compound	space group	method	CIE 1976 lightness
Bi2 Cu1	No. 58	ML-DFT (r2SCAN)	87.8
Sc1 Zn1 Zr1	No. 63	ML-DFT (r2SCAN)	78.5
Al3 Ca2 Ir7	No. 10	ML-DFT (r2SCAN)	82.6
In1 Rh2 Zr1	No. 123	ML-DFT (r2SCAN)	74.7
Ge2 La1 Ni1 Rh1	No. 129	ML-DFT (r2SCAN)	75.5
Lu2ZnAu2	P4/mbm	ML-DFT (r2SCAN)	81.5
Mo6TiGa2	P-62m	ML-DFT (r2SCAN)	80.3
Bi3 Pt4 Sr2 Zn1	No. 115	ML-DFT (r2SCAN)	77.1